These calculated values have been blurred a little, so none is exact

[approximate HSE06] GaAs in F-43m, 0 state of Pt atom at an interstitial site, zinc-blende: migration enthalpy (in all three dimensions) = 0.61 eV
[approximate r2SCAN] MgO in Fm-3m, migration of interstitial As, rock-salt, charge +3: energy barrier for diffusion (excluding formation) (in all three dimensions) = 2.07 eV